Estimates for ideal, clean interfaces

- tetragonal Ti<sub>2</sub>N(110)/orthorhombic Ca<sub>3</sub>SiO(100): estimated r2SCAN+rVV10 (remark: this method failed a lab check: work of separation) work of interfacial separation 1.96 J m-2
- fcc Cu(111)/CrSi2-type NbGe<sub>2</sub>(0001): estimated r2SCAN+rVV10 work of interfacial separation 3.25 J m-2
- I4/mmm Cs2HgO2(101) on P21/m PbTi3O7(001): estimated r2SCAN+rVV10 work of interfacial separation 0.42 J m-2
- tetragonal NbAs(101)/tetragonal Zr<sub>2</sub>Si(001): estimated r2SCAN+rVV10 work of interfacial separation 3.65 J m-2
- ε-Ni<sub>3</sub>N(10-11)/face-centered cubic Pd(100): estimated r2SCAN+rVV10 work of interfacial separation 3.75 J m-2
- tetragonal Zr<sub>2</sub>Ni(101)/C11b TaNi<sub>2</sub>(001): estimated r2SCAN+rVV10 work of interfacial separation 4.39 J m-2
- CsCl-type ErMg(110)/tetragonal BiOBr(001): estimated r2SCAN+rVV10 (remark: this method failed a lab check: work of separation) work of interfacial separation 1.2 J m-2
- D8m V<sub>5</sub>Si<sub>3</sub>(100)/cubic BP(110): estimated r2SCAN+rVV10 (remark: this method failed a lab check: work of separation) work of interfacial separation 3.21 J m-2
- cubic RuAl(111)/hexagonal TaS<sub>2</sub>(0001): estimated r2SCAN+rVV10 work of interfacial separation 2.23 J m-2
- tetragonal Nb<sub>5</sub>Se<sub>4</sub>(100)/orthorhombic CdP<sub>2</sub>(010): estimated r2SCAN+rVV10 (remark: this method failed a lab check: work of separation) work of interfacial separation 0.98 J m-2
- R-3m Sb2Te3(0001) on P-3m1 Ho2O2Se(0001): estimated r2SCAN+rVV10 work of interfacial separation 0.28 J m-2
- body-centered cubic Mo(100)/monoclinic XeF<sub>3</sub>(11-1): estimated r2SCAN+rVV10 (remark: this method failed a lab check: work of separation) work of interfacial separation 6.25 J m-2
- Pnnm PtGe2(101) on Pnma NiSi(111): estimated r2SCAN+rVV10 work of interfacial separation 2.59 J m-2
- orthorhombic WTe<sub>2</sub>(001)/D88 Ti<sub>5</sub>Si<sub>3</sub>(10-11): estimated r2SCAN+rVV10 work of interfacial separation 1.44 J m-2
- tetragonal HgCdTe<sub>2</sub>(100) [zincblende (110)]/trigonal Sm<sub>2</sub>O<sub>2</sub>Se(01-11): estimated r2SCAN+rVV10 work of interfacial separation 0.31 J m-2
- SiC(100) [F-43m]/tetragonal Ag<sub>2</sub>BaGeS<sub>4</sub>(001): estimated r2SCAN+rVV10 work of interfacial separation 2.2 J m-2
- I-4 Ni3P(110) on P-3m1 CaCd2P2(0001): estimated r2SCAN+rVV10 (remark: this method failed a lab check: work of separation) work of interfacial separation 1.35 J m-2
- cubic ThN(111)/tetragonal CuAlS<sub>2</sub>(110): estimated r2SCAN+rVV10 (remark: this method failed a lab check: work of separation) work of interfacial separation 2.07 J m-2
- cubic GaP(111)B/trigonal SnSe<sub>2</sub>(0001): estimated r2SCAN+rVV10 work of interfacial separation 0.46 J m-2
- body-centered cubic Nb(110)/B2 PrHg(110): estimated r2SCAN+rVV10 work of interfacial separation 2.54 J m-2
- TiO<sub>2</sub>(101) [I4<sub>1</sub>/amd]/monoclinic YNbO<sub>4</sub>(010): estimated r2SCAN+rVV10 work of interfacial separation 0.64 J m-2
- α-Ta(110)/B35 CoSn(0001): estimated r2SCAN+rVV10 work of interfacial separation 4.89 J m-2
- Pm-3m TiRe(110) on Fd-3m LiGa(110): estimated r2SCAN+rVV10 work of interfacial separation 3.52 J m-2
- cubic CrN(100)/orthorhombic SrZrO<sub>3</sub>(010): estimated r2SCAN+rVV10 work of interfacial separation 2.56 J m-2